| Formula | Space group | Theory | rms Fermi velocity ⟨v_F²⟩^(1/2) [×10⁵ m/s] |
|---|---|---|---|
| AlCoSe2 | P63/mmc, #194 | ML-r2SCAN | 2.81 |